crystal, space group, theory, ρ(300 K) [μΩ cm]
Y5MgN2, F-43m, ML-r2SCAN meta-GGA, 120
La6Ag2CN, P21/c, ML-r2SCAN meta-GGA, 202
MgLa4, R3m, ML-r2SCAN meta-GGA, 145
NaCe8Mg2Ta2N13, I4/mmm, ML-r2SCAN meta-GGA, 78
Ce8Y7Zn6Ge11, P-6m2, ML-r2SCAN meta-GGA, 144
TbLu2Al4Si2Pt6, P-3m1, ML-r2SCAN meta-GGA, 16.5
NiCu4Rh, F-43m, ML-DFT (PBEsol), 9.5
Ga6Rh7Al16, Fm-3m, ML-r2SCAN meta-GGA, 69
Sc3Mn2Cr2C4, P21/m, ML-r2SCAN meta-GGA, 86
Fe2GeSi3, Pmmn, ML-r2SCAN meta-GGA, 33.1
Hf3Pd2C4, R-3m, ML-r2SCAN meta-GGA, 37.0
MgInGa6Cu5Ag2, R3m, ML-r2SCAN meta-GGA, 10.4